# Neural-network predictions for materials that may not exist (not first-principles results)

compound  space group  functional  resistivity times mean free path along best axis [×10⁻¹⁶ Ω m²]
orthorhombic Sn  Cmce  ML-r2SCAN+rVV10  15.1
tetragonal Y5AgMg4  P4/mmm  ML-r²SCAN  17.3
hexagonal ZrAgAs  P-62m  ML-r²SCAN  31.4
tetragonal CaAu2Si2  I4/mmm  ML-r²SCAN  12.0
hexagonal Sr2PdSi3  P6/mmm  ML-r²SCAN  22.3
tetragonal Zn8Si  I4/mmm  ML-r²SCAN  7.0
TaNbSc  I4mm  ML-r²SCAN  7.5
TbThGe  I4/mmm  ML-r²SCAN  15.3
Sc3AcCu2  Pmc21  ML-r²SCAN  19.4
tetragonal YCoRuSi2  I-4m2  ML-r²SCAN  9.3
hexagonal Y3NiGa3Ge2  P-62m  ML-r²SCAN  18.7
tetragonal BaYCa2Pd  P4/mmm  ML-r²SCAN  25.4
Ni2PdRh3  Cmmm  ML-r²SCAN  6.33
Y4Cr2In3Fe6H24  P-1  ML-r²SCAN  87
tetragonal ordered SrNi2As1.5P0.5  P-4m2  ML-r²SCAN  11.0
tetragonal CuAu2  I4/mmm  ML-r²SCAN  8.5
Pd2SnS3  P-3m1  ML-r2SCAN+rVV10  21.2
tetragonal FeCu3Al4  P4/mmm  ML-r²SCAN  14.0
BaMg2Ag4Zn  R-3m  ML-r²SCAN  12.1
tetragonal La4Zn3Bi8  P-4m2  ML-r2SCAN+rVV10  18.5
orthorhombic Sc6Ru5Sn  Immm  ML-r²SCAN  16.5
hexagonal Ca3AuSn3Si2  P-62m  ML-r²SCAN  16.1
monoclinic La2PdPtZn  P21/m  ML-r²SCAN  16.4
TaZnCu3Au  I-4m2  ML-r²SCAN  11.4